Surrogate-model predictions

hafnium oxide (HfO₂) (space group Pca2₁, no. 29), pair made of tungsten on the hafnium site and yttrium on the hafnium site; ML-predicted HSE06; binding energy of the complex (energy cost of separating the pair) for neutral pair from neutral constituents: 3.15 eV